Estimated by a model fitted to DFT

[surrogate r²SCAN+rVV10] cubic NbN (100) on Ca4Sb2O (001) (remark: this method failed a lab check: work of separation): ideal work of separation = 0.89 J/m2
[surrogate r²SCAN+rVV10] Hf3Si2 (100) on Pd2Ge (10-10): ideal work of separation = 4.38 J/m2